A fitted model's guesses for real and hypothetical materials

1. Be2TeSe (P-4m2), (102) surface: ML-r2SCAN E$_{vac}$ − E$_{VBM}$ 5.76 eV
2. PbBiNbO$_{5}$(010) surface (P$\bar{1}$): ML-r2SCAN E$_{vac}$ − E$_{VBM}$ 5.60 eV
3. Cs$_{3}$In$_{2}$FeO$_{6}$(171) surface (Cmce): ML-r2SCAN E$_{vac}$ − E$_{VBM}$ 3.05 eV
4. dilithium telluride(11$\bar{2}$2) surface (P6$_{3}$/mmc): ML-r2SCAN+rVV10 E$_{vac}$ − E$_{VBM}$ 4.72 eV
5. Cu$_{2}$Pd$_{3}$O$_{8}$(010) surface (Pmn2$_{1}$): ML-r2SCAN E$_{vac}$ − E$_{VBM}$ 6.67 eV
6. HgScBSiO6 (C2), (131) surface: ML-r2SCAN E$_{vac}$ − E$_{VBM}$ 6.96 eV
7. Pb$_{2}$MnSe$_{2}$(11$\bar{1}$) surface (P1): ML-r2SCAN E$_{vac}$ − E$_{VBM}$ 4.46 eV
8. KLiAg$_{2}$O$_{2}$(100) surface (I2$_{1}$2$_{1}$2$_{1}$): ML-r2SCAN E$_{vac}$ − E$_{VBM}$ 3.84 eV
9. ReAl2Sn (P21/c), (100) surface: ML-r2SCAN E$_{vac}$ − E$_{VBM}$ 4.55 eV
10. Ga8GeAs6Se (F-43m), (110) surface: ML-r2SCAN E$_{vac}$ − E$_{VBM}$ 5.08 eV
11. CaBeAsP(001) surface (P2$_{1}$/m): ML-r2SCAN E$_{vac}$ − E$_{VBM}$ 3.92 eV
12. In$_{2}$AlAsP$_{2}$(100) surface (Cmc2$_{1}$): ML-r2SCAN+rVV10 E$_{vac}$ − E$_{VBM}$ 5.54 eV